Properties predicted by machine learning (not calculations).

formula & space group & functional & shear modulus G [GPa] \\
\hline
LuRbF4 & Pnma, orthorhombic & ML-DFT (r2SCAN) & 29 \\